Approximate values: calculated results with some random noise added.

Within approximate HSE06 hybrid DFT, the Eb (> 0 is attractive) for neutral pair from neutral constituents for phosphorus incorporated on the silicon sublattice neighboring a vacant silicon site in zirconium orthosilicate (I4_1/amd) (remark: P_Si–v_Si can rearrange into a lower defect; v_Si(0) can rearrange into a lower defect; the host may rearrange around v_Si(0); v_Si can rearrange into a lower defect) comes to about 3.44 eV.
Approximate HSE06 hybrid DFT | calcium incorporated on the aluminum sublattice neighboring oxygen incorporated on the nitrogen sublattice in w-aluminum nitride | Eb (> 0 is attractive) for neutral pair from neutral constituents | 5.29 eV
For aluminum incorporated on the hafnium sublattice neighboring silicon incorporated on the hafnium sublattice in monoclinic hafnium dioxide (P2_1/c), the Eb (> 0 is attractive) for neutral pair from neutral constituents expected from approximate HSE06 hybrid DFT is 0.64 eV.
For carbon incorporated on the silicon sublattice neighboring nitrogen incorporated on the oxygen sublattice in α-quartz silicon dioxide, the Eb (> 0 is attractive) for neutral pair from neutral constituents expected from approximate HSE06 hybrid DFT is 0.71 eV.
For aluminum incorporated on the silicon sublattice neighboring arsenic incorporated on the silicon sublattice in 4H-silicon carbide, approximate HSE06 hybrid DFT gives the Eb (> 0 is attractive) for neutral pair from neutral constituents as 3.9 eV.
The approximate HSE06 hybrid DFT Eb (> 0 is attractive) for neutral pair from neutral constituents for a vacancy of Zn next to interstitial H in zinc-blende ZnS (F-43m) is about 3.3 eV.
At the approximate HSE06 hybrid DFT level, the Eb (> 0 is attractive) for neutral pair from neutral constituents for a silicon-on-carbon antisite defect neighboring titanium incorporated on the silicon sublattice in 4H-silicon carbide (P6_3mc) is about 0.7 eV.
The Eb (> 0 is attractive) for neutral pair from neutral constituents for a native oxygen interstitial neighboring a native oxygen interstitial in α-aluminium oxide, according to approximate HSE06 hybrid DFT, is 0.07 eV.
Approximate HSE06 hybrid DFT Eb (> 0 is attractive) for neutral pair from neutral constituents for hafnium incorporated on the indium sublattice neighboring a hydrogen interstitial defect in bixbyite indium sesquioxide (Ia-3): about -0.54 eV.
For fluorine incorporated on the oxygen sublattice neighboring a vacant zirconium site in monoclinic zirconium oxide (remark: the host may rearrange around F_O–v_Zr(0); F_O–v_Zr can rearrange into a lower defect; the host may rearrange around v_Zr(0); v_Zr can rearrange into a lower defect), the approximate HSE06 hybrid DFT Eb (> 0 is attractive) for neutral pair from neutral constituents is about 4.09 eV.
Approximate HSE06 hybrid DFT puts the Eb (> 0 is attractive) for neutral pair from neutral constituents for Sr on Hf's site next to Ti on Hf's site in HfO2 (Pca21) (remark: the host may rearrange around Sr_Hf–Ti_Hf(0)) at about 0.8 eV.
Approximate HSE06 hybrid DFT | chlorine incorporated on the oxygen sublattice neighboring chlorine incorporated on the oxygen sublattice in dicopper oxide (Pn-3m) | Eb (> 0 is attractive) for neutral pair from neutral constituents | 1.8 eV
System: fluorine incorporated on the oxygen sublattice neighboring phosphorus incorporated on the silicon sublattice in hafnon (hafnium orthosilicate); functional: approximate HSE06 hybrid DFT; Eb (> 0 is attractive) for neutral pair from neutral constituents: about 4.06 eV.
